ML estimates for known or invented materials:

According to ML-r2SCAN+rVV10, the mercury gallium aluminum selenide HgGaAlSe4 in I-4 has a m_e* of 0.18 m_0. According to ML-DFT (r2SCAN), Ag2SbBO4 in Pmn2_1 has a m_e* of 0.7 m_0. At the ML-DFT (r2SCAN) level, CuPO3 in C2/m shows a m_e* of 0.8 m_0. According to ML-r2SCAN+rVV10, Nd2Tb4O10 in P2/m has a m_e* of 1.4 m_0. According to ML-DFT (r2SCAN), LuYGaSbO7 in P4122 has a m_e* of 0.4 m_0. According to ML-r2SCAN+U, BaMo2P3O12 in Cc has a m_e* of 14 m_0. According to ML-DFT (r2SCAN), the titanium zirconium oxide Ti3ZrO8 in P1 has a m_e* of 4 m_0. At the ML-r2SCAN+U+rVV10 level, MgTlSbF6 in P312 shows a m_e* of 1.1 m_0. At the ML-DFT (r2SCAN) level, Sr2Sc2Zr2O9 in Pbcn shows a m_e* of 2.5 m_0. According to ML-DFT (r2SCAN), Bi12Zn3Th2S3O36 in Aea2 has a m_e* of 0.8 m_0. At the ML-r2SCAN+rVV10 level, TlHB2Cl8 in R-3 shows a m_e* of 1.4 m_0. According to ML-r2SCAN+rVV10, Zn3BeMgNa6Cl16 in I-4c2 has a m_e* of 0.5 m_0. According to ML-r2SCAN+rVV10, the cesium iodide CsI2 in I4/mmm has a m_e* of 0.8 m_0. According to ML-DFT (r2SCAN), the lithium thulium scandium bromide Li4TmScBr10 in Pnma has a m_e* of 9 m_0. At the ML-r2SCAN+rVV10 level, LaAsSe4 in P2_1/m shows a m_e* of 0.5 m_0. At the ML-DFT (r2SCAN) level, Si3As2S3 in P2_1/c shows a m_e* of 0.7 m_0. According to ML-r2SCAN+rVV10, tetragonal silver tetraiodocadmate in I-42m has a m_e* of 0.26 m_0. According to ML-DFT (r2SCAN), HfTiBrN2Cl in P21/m has a m_e* of 1.1 m_0. According to ML-r2SCAN+rVV10, HfCs2I5Cl in P4/m has a m_e* of 1.3 m_0. According to ML-DFT (r2SCAN), dilanthanum tritelluride in Pnma has a m_e* of 0.4 m_0. According to ML-r2SCAN+rVV10, Cs2RbAsTe3 in C2/c has a m_e* of 1.1 m_0. According to ML-r2SCAN+rVV10, C10H12Li2N2O6S8 in P2_1/c has a m_e* of 5 m_0. At the ML-r2SCAN+rVV10 level, the rubidium tantalum sulfide RbTaS3 in P2_1/m shows a m_e* of 0.7 m_0. At the ML-r2SCAN+rVV10 level, C7Cr10F6O3 in P2_1 shows a m_e* of 5 m_0. According to ML-DFT (r2SCAN), Tl6O2Se in P31m has a m_e* of 0.4 m_0. According to ML-r2SCAN+rVV10, TiGeO3 in I4/m has a m_e* of 1.5 m_0. According to ML-r2SCAN+rVV10, the cesium silver lutetium iodide Cs2AgLuI6 in Fm-3m has a m_e* of 0.6 m_0. At the ML-DFT (r2SCAN) level, LiIn5S8 in F-43m shows a m_e* of 0.16 m_0. According to ML-r2SCAN+rVV10, the barium hafnium chloride BaHfCl6 in R-3 has a m_e* of 3 m_0. According to ML-DFT (r2SCAN), Rb7Tl3Ga3F22 in P3 has a m_e* of 3 m_0. According to ML-r2SCAN+rVV10, Cs2Au2TiTe4 in C222 has a m_e* of 0.9 m_0. According to ML-r2SCAN+rVV10, the potassium strontium tin chloride K2SrSnCl6 in R3 has a m_e* of 1.5 m_0.